Properties predicted by machine learning for real and hypothetical materials (not first-principles results):

Task: estimate the ML-DFT-r2SCAN result for Pt2Sn3 on CdSe(000-1).
Answer: specific interface energy γi 0.67 J m⁻²

Task: estimate the ML-DFT-r2SCAN result for the c-BN(001)/ZrRu2 interface.
Answer: specific interface energy γi 3.18 J m⁻²

Q: What does ML-DFT-r2SCAN give for the Ga2AsP(001)/Nb3Au2 interface?
A: The specific interface energy γi is 0.42 J m⁻².

Task: estimate the ML-DFT-r2SCAN result for the Si(100)/HfW2 interface.
Answer: specific interface energy γi 0.31 J m⁻²

Q: What does ML-DFT-r2SCAN give for the AlGaN2(0001)/ScRe2 interface?
A: The specific interface energy γi is -0.48 J m⁻².

Task: estimate the ML-DFT-r2SCAN result for the 3C-SiC(100)/ZrNi2Ga interface.
Answer: specific interface energy γi 1.31 J m⁻²

Task: estimate the ML-DFT-r2SCAN result for the O-terminated diamond(110)/YCu5 interface.
Answer: specific interface energy γi -0.81 J m⁻²

Task: estimate the ML-DFT-r2SCAN result for the AlGaAs2(001)/ZrOs interface.
Answer: specific interface energy γi 0.71 J m⁻²